About these data: all values are estimated by a machine-learned model of the named method and are neither calculated nor measured. Some random noise has been added.

ML-estimated DFT-r2SCAN film-substrate work of separation (including relaxation, with the impurity remaining on the surface where it is more stable) for the magnesium(0001)/titanium nitride (001) interface with 1.1e15 atoms/cm² of Cl (remark: not checked against measurements): 0.3 J/m2.
For tantalum(110) on titanium monoboride (101) with N at an areal density of 4.3 nm^-2 trapped beneath the film (remark: this method has passed no lab check, and failed one on pairs that react), ML-estimated r2SCAN+rVV10 gives the relaxed work of separation (impurity left on the energetically preferred surface) as 4.2 J/m2.
Density functional theory with ML-estimated DFT-r2SCAN puts the relaxed work of adhesion for an interface holding 1/4 ML of N between tungsten(110) and molybdenum mononitride (10-11) (remark: not checked against measurements) at about 3.18 J/m2.
The relaxed work of separation (cost per unit area of detaching the film, with the impurity on the more favourable face) that ML-estimated DFT-r2SCAN assigns to the bismuth(0001)-on-nickel monosilicide (011) interface carrying 3.8 atoms/nm² of F (remark: not checked against measurements) is 0.0 J/m2.
As for the antimony(0001)/scandium oxide (110) stack with Ti at 1.75 monolayer coverage between the layers (remark: this method failed a lab check: a work of adhesion's change between two substrates), the work of separation after relaxation with ML-estimated r2SCAN+rVV10 comes out at 0.69 J/m2.
What does ML-estimated r2SCAN+rVV10 give for the relaxed work of separation (impurity left on the energetically preferred surface) of the platinum(111)-on-Ga-ended Ti<sub>2</sub>GaC(0001) interface carrying 1.4e15 atoms/cm² of Si (remark: this method has passed no lab check, and failed one on pairs that react)? 2.2 J/m2.
Result for CuZn(110) bonded to Zr-ended zirconium tin carbide (0001) with 4.1 atoms/nm² of B in between (remark: not checked against measurements), ML-estimated DFT-r2SCAN level, work of adhesion (energy per area to part the interface into relaxed surfaces, leaving the impurity where the energy is lower): 3.6 J/m2.
For the work of separation (relaxed separated slabs minus the joined interface, per unit area, with the impurity on its preferred side) of bismuth(0001) on thorium dioxide (111) with Cl at an areal density of 3.3 nm^-2 trapped beneath the film (remark: this method failed a lab check: a work of adhesion's change between two substrates), ML-estimated r2SCAN+rVV10 yields about 0.35 J/m2.
